## orthorhombic SrTa2O6(001)/BeN(100) [Fm-3m]
ML-r2SCAN+rVV10 results
remark: this method failed a lab check
work of interfacial separation: 1.23 J m-2